ML estimates (not simulated directly).

Ni2HfGe2 in I4/mmm, No. 139 by ML-DFT (r2SCAN) -> lowest plasmon excitation energy 18.1 eV
Cu5Al7Er14Ge18 in Cm, No. 8 by ML-DFT (r2SCAN) -> lowest plasmon excitation energy 16.0 eV
ZrSc2Ag9 in R-3m by ML-DFT (r2SCAN) -> lowest plasmon excitation energy 9.3 eV
Zn2PdRh3Mg3 in P-62m, No. 189 by ML-DFT (r2SCAN) -> lowest plasmon excitation energy 13.5 eV
RhPd7 in Fm-3m, No. 225 by ML-DFT (r2SCAN) -> lowest plasmon excitation energy 7.6 eV
Pd3Sn10NiEr2Se in P4_2mc, No. 105 by ML-DFT (r2SCAN) -> lowest plasmon excitation energy 14.2 eV
Ir2CuCoAl8Se2 in P4/mmm, No. 123 by ML-DFT (r2SCAN) -> lowest plasmon excitation energy 18.6 eV
Al3Ru2Ni in P-3m1, No. 164 by ML-DFT (r2SCAN) -> lowest plasmon excitation energy 21.5 eV
NbIn3S6 in C2/m, No. 12 by ML-DFT (r2SCAN) -> lowest plasmon excitation energy 15.1 eV
ONb6Sr2 in C2/m by ML-DFT (r2SCAN) -> lowest plasmon excitation energy 12.5 eV
SrCaAg4As4 in I4mm by ML-DFT (r2SCAN) -> lowest plasmon excitation energy 12.7 eV
Ag2Al2SnLa in P-3m1, No. 164 by ML-DFT (r2SCAN) -> lowest plasmon excitation energy 12.5 eV
Bi4Ru5Zn4 in R3m, No. 160 by ML-DFT (r2SCAN) -> lowest plasmon excitation energy 15.9 eV
Cu3RhH in Imma, No. 74 by ML-DFT (r2SCAN) -> lowest plasmon excitation energy 14.4 eV
Sn2PtRb in Cmcm, No. 63 by ML-DFT (r2SCAN) -> lowest plasmon excitation energy 10.8 eV
RhPd4Co13Mn2 in Pmn2_1, No. 31 by ML-DFT (r2SCAN) -> lowest plasmon excitation energy 10.5 eV
AuFeV2Ta2 in Imma, No. 74 by ML-DFT (r2SCAN) -> lowest plasmon excitation energy 17.6 eV
Pd4Ag9In2Ti16La in R-3m, No. 166 by ML-DFT (r2SCAN) -> lowest plasmon excitation energy 12.0 eV
Zr2Tc2O3 in C2/m by ML-DFT (r2SCAN) -> lowest plasmon excitation energy 9.6 eV
CuWZrSr in F-43m, No. 216 by ML-DFT (r2SCAN) -> lowest plasmon excitation energy 12.6 eV
Ra8In16Cu3BiAu12 in P1 by ML-DFT (r2SCAN) -> lowest plasmon excitation energy 10.0 eV
In3Cd5 in P6_3/mcm, No. 193 by ML-DFT (r2SCAN) -> lowest plasmon excitation energy 9.7 eV
Zr6Fe2S in P-62m by ML-DFT (r2SCAN) -> lowest plasmon excitation energy 17.4 eV
LaRuPCo in P4/nmm, No. 129 by ML-DFT (r2SCAN) -> lowest plasmon excitation energy 15.0 eV
AuYMg2 in P4mm, No. 99 by ML-DFT (r2SCAN) -> lowest plasmon excitation energy 11.3 eV
Ta2Nb3 in I4/mmm, No. 139 by ML-DFT (r2SCAN) -> lowest plasmon excitation energy 13.5 eV
Zr4Ti2TeRu3O2 in C2, No. 5 by ML-DFT (r2SCAN) -> lowest plasmon excitation energy 15.1 eV
Au6AgZrC3Cl2 in P4/mmm, No. 123 by ML-DFT (r2SCAN) -> lowest plasmon excitation energy 11.7 eV
Al4RhLa in Pmma, No. 51 by ML-DFT (r2SCAN) -> lowest plasmon excitation energy 14.5 eV
BeCuTl2 in P4/nmm by ML-r²SCAN+rVV10 -> lowest plasmon excitation energy 11.0 eV
Ga2RhIn2 in Cm, No. 8 by ML-DFT (r2SCAN) -> lowest plasmon excitation energy 13.5 eV
Ga4Co2LaY in R-3m, No. 166 by ML-DFT (r2SCAN) -> lowest plasmon excitation energy 13.9 eV